# Surrogate-model predictions for known or invented materials (not simulated directly)

With ML-r2SCAN, we obtain for HfMnRhPt [C2/m] an estimated energy gap of 0.00 eV.
Calculations on the single-layer MoSSe (Se side down)/niobium disulfide interface with ML-r2SCAN+rVV10 with HSE06 band edges (remark: this method failed a lab check) yield an electron Schottky barrier of 1.84 eV.
Calculations on a-Si-Ta-Y-Sc-O-N (cation ratio Si:Ta:Y:Sc = 41:36:18:5, N/(N+O) = 0.4) with an ML model of a learned potential yield a density ρ of 5.51 g/cm^3.
Calculations on a-Sr0.54Si0.36Ta0.1Ox with ML-r2SCAN (remark: a learned potential made the glass) yield an estimated band gap including tail states of 4.14 eV.
Calculations on an amorphous SiO2–HfO2 dielectric stack incorporating a layer of Ge–Sn–O with cation fractions of 75% Ge and 25% Sn with ML-r2SCAN (remark: a learned potential made the glass; this method failed a lab check; the HfO2 is largely crystalline) yield a threshold voltage shift ΔVth of -0.081 V.
Calculations on Ni2Se [Cmcm] with ML-r2SCAN yield an incompressibility of 42.6 GPa.
Calculations on a Mn(Te) center in K2Te [Fm-3m] with ML-r2SCAN+rVV10 with HSE06 band edges (remark: further charges may be stable) yield a trap level Et − Ev (+/0) of 1.47 eV.
Calculations on cubic lanthanum aluminate (100)/tetragonal zirconia(100), coincidence cell 2 with ML-r2SCAN+rVV10 with HSE06 band edges yield a ΔEv (LaAlO3 relative to ZrO2) of 0.22 eV.
Calculations on Hf2TiZnFe4N2 [P-3m1] with ML-r2SCAN yield a shear modulus of elasticity of 95 GPa.
With ML-PBEsol with spin–orbit coupling, we obtain for Sc4SbAu3 [I4/mmm] a ρ(300 K) of 50 μΩ cm.
Calculations on LiCsPuS3 [P21/m] with ML-r2SCAN yield an electron band mass of 13.2 mₑ.
With ML-r2SCAN+rVV10, we obtain for the single-layer bismuth oxychloride/Ta2Se interface an unrelaxed W_sep of 0.26 J m⁻².
With ML-PBEsol, we obtain for BaAu2Sb2 [P21/m] a ρ(300 K) of 35.1 μΩ cm.
With ML-r2SCAN, we obtain for Ga5Al [P6122] an estimated energy gap of 0.00 eV.
With ML-r2SCAN, we obtain for CaYCuO3 [Pbcm] a low-frequency dielectric constant of 12.9.
Calculations on Mn2Pd8As [C2/m] with ML-r2SCAN yield a shear modulus of elasticity of 44.3 GPa.